# Approximate values from a learned model for materials that may not exist (not first-principles results)

Calculations on InCuPtHf (C2/m, monoclinic) with ML-DFT (r2SCAN) yield a C$_{11}$ of 202 GPa. Calculations on CaRuOF4 (Pbcm) with ML-DFT (r2SCAN) yield a phonon zero-point energy E$_{ZP}$ of 55.9 meV/atom.